formula & theory & remark & unrelaxed W$_{sep}$ [J m⁻²] \\
\hline
crystalline Mo3AlN4 on amorphous HfO2 & ML-r²SCAN & a learned potential made the glass & 2.44 \\
Ta3Au on amorphous ZrO2 with 2 O/nm² between them & ML-r²SCAN & a learned potential made the glass & 3.51 \\
Al$_3$Ba on a-SiO$_2$ & ML-r²SCAN & a learned potential made the glass & 1.50 \\
largely disordered VZr on a-ZrO$_2$, with 4.5 interfacial O atoms per nm² & ML-r²SCAN & a learned potential made the glass & 3.92 \\